According to ML-HSE06 + SOC, the junction between Al0.9375Ga0.0625As0.1875Sb0.8125 and Mg0.5625Cd0.4375S on InP(001) (remark: this method failed a lab check) has an electron barrier from the first layer into the second of -0.48 eV.
According to ML-HSE06 + SOC, the junction between AlSb and Ga0.125In0.875P on GaSb(110) (remark: this method failed a lab check) has an electron barrier from the first layer into the second of -1.15 eV.
At the ML-HSE06 + SOC level, the junction between Al0.75In0.25As and Hg0.375Mg0.625S0.5625Se0.4375 on InP(001) (remark: this method failed a lab check) shows an electron barrier from the first layer into the second of -0.76 eV.
At the ML-HSE06 + SOC level, the junction between Cd0.3125Zn0.6875S and Ga0.9375Al0.0625Sb on InP(110) (remark: this method failed a lab check) shows an electron barrier from the first layer into the second of 0.48 eV.
According to ML-HSE06 + SOC, the junction between In0.3125Ga0.6875As0.75Sb0.25 and AlSb0.6875P0.3125 on GaAs(001) (remark: this method failed a lab check) has an electron barrier from the first layer into the second of 0.13 eV.
At the ML-HSE06 + SOC level, Hg0.625Zn0.375Se/AlAs0.125Sb0.875 on InAs(001) (remark: this method failed a lab check) shows an electron barrier from the first layer into the second of 1.55 eV.
According to ML-HSE06 + SOC, the junction between AlSb and In0.3125Ga0.6875As0.0625Sb0.9375 on GaSb(110) (remark: this method failed a lab check) has an electron barrier from the first layer into the second of -0.58 eV.
According to ML-HSE06 + SOC, the junction between CdSe and Cd0.9375Zn0.0625Se on GaSb(110) (remark: this method failed a lab check) has an electron barrier from the first layer into the second of 0.02 eV.
At the ML-HSE06 + SOC level, the junction between Al0.4375In0.5625As and Al0.1875In0.8125As on InP(001) (remark: this method failed a lab check) shows an electron barrier from the first layer into the second of -0.34 eV.
At the ML-HSE06 + SOC level, the junction between Ga0.25Al0.75P and GaAs on GaAs(001) (remark: this method failed a lab check) shows an electron barrier from the first layer into the second of 0.22 eV.
According to ML-HSE06 + SOC, AlAs0.9375P0.0625/AlAs on GaSb(001) (remark: this method failed a lab check) has an electron barrier from the first layer into the second of 0.03 eV.
At the ML-HSE06 + SOC level, the junction between GaSb0.875As0.125 and In0.5Ga0.5As0.5Sb0.5 on AlSb(110) (remark: this method failed a lab check) shows an electron barrier from the first layer into the second of -0.30 eV.
According to ML-HSE06 + SOC, the junction between GaP0.4375As0.5625 and Al0.75Ga0.25As0.8125P0.1875 on In0.375Ga0.625As(001) (remark: this method failed a lab check) has an electron barrier from the first layer into the second of 0.06 eV.
According to ML-HSE06 + SOC, the junction between GaSb and GaSb0.75As0.25 on AlAs(001) (remark: this method failed a lab check) has an electron barrier from the first layer into the second of 0.01 eV.
According to ML-HSE06 + SOC, Al0.0625Ga0.9375As0.5625Sb0.4375/MgS on ZnS(001) (remark: this method failed a lab check) has an electron barrier from the first layer into the second of 0.38 eV.
According to ML-HSE06 + SOC, the junction between Ge0.21875Si0.78125 and Ge0.125Si0.875 on Zn0.625Mg0.375Se(001) (remark: this method failed a lab check) has an electron barrier from the first layer into the second of -0.05 eV.
According to ML-HSE06 + SOC, the junction between Ga0.875In0.125As and ZnSe on InAs0.75P0.25(110) (remark: this method failed a lab check) has an electron barrier from the first layer into the second of 0.49 eV.
According to ML-HSE06 + SOC, the junction between Cd0.8125Hg0.1875Se and GaP on GaAs0.9375Sb0.0625(001) (remark: this method failed a lab check) has an electron barrier from the first layer into the second of 0.83 eV.
At the ML-HSE06 + SOC level, the junction between Ga0.125Al0.875Sb and In0.1875Al0.8125As0.75Sb0.25 on InP(001) (remark: this method failed a lab check) shows an electron barrier from the first layer into the second of 0.01 eV.
According to ML-HSE06 + SOC, the junction between Zn0.625Cd0.375S0.625Se0.3125Te0.0625 and AlAs on GaAs(001) (remark: this method failed a lab check) has an electron barrier from the first layer into the second of 0.48 eV.
According to ML-HSE06 + SOC, the junction between Al0.6875In0.3125As and GaSb0.875As0.125 on InP(001) (remark: this method failed a lab check) has an electron barrier from the first layer into the second of 0.03 eV.
At the ML-HSE06 + SOC level, In0.5Ga0.5As/InAs on InP(001) (remark: this method failed a lab check) shows an electron barrier from the first layer into the second of -0.19 eV.
At the ML-HSE06 + SOC level, the junction between Al0.3125In0.6875As and Al0.75In0.25As on InP(001) (remark: this method failed a lab check) shows an electron barrier from the first layer into the second of 0.56 eV.
According to ML-HSE06 + SOC, the junction between GaAs and Ga0.75Al0.25P on GaAs(001) (remark: this method failed a lab check) has an electron barrier from the first layer into the second of -0.02 eV.
According to ML-HSE06 + SOC, In0.25Ga0.75As/Al0.25Ga0.75As0.8125P0.1875 on Al0.75Ga0.25As(001) (remark: this method failed a lab check) has an electron barrier from the first layer into the second of 0.51 eV.
According to ML-HSE06 + SOC, the junction between GaSb0.25As0.75 and GaSb0.3125As0.6875 on GaSb(110) (remark: this method failed a lab check) has an electron barrier from the first layer into the second of 0.06 eV.
At the ML-HSE06 + SOC level, the junction between AlN and Al0.8125In0.1875N on Al0.625Ga0.375N(0001) (remark: this method failed a lab check) shows an electron barrier from the first layer into the second of -1.18 eV.
According to ML-HSE06 + SOC, the junction between Ga0.125In0.875Sb and In0.5625Al0.4375As0.875P0.125 on GaSb(001) (remark: this method failed a lab check) has an electron barrier from the first layer into the second of -0.16 eV.
According to ML-HSE06 + SOC, the junction between Ga0.1875In0.8125As and Al0.625Ga0.375P0.25Sb0.75 on InP(110) (remark: this method failed a lab check) has an electron barrier from the first layer into the second of 0.89 eV.
According to ML-HSE06 + SOC, the junction between MgS and Ga0.75In0.25As on InP(001) (remark: this method failed a lab check) has an electron barrier from the first layer into the second of -1.10 eV.
According to ML-HSE06 + SOC, the junction between In0.5625Al0.3125Ga0.125As and AlSb0.5625As0.4375 on GaAs(001) (remark: this method failed a lab check) has an electron barrier from the first layer into the second of 0.18 eV.
At the ML-HSE06 + SOC level, GaAs/In0.5Ga0.5As0.125P0.875 on In0.4375Ga0.5625P(001) (remark: this method failed a lab check) shows an electron barrier from the first layer into the second of 0.09 eV.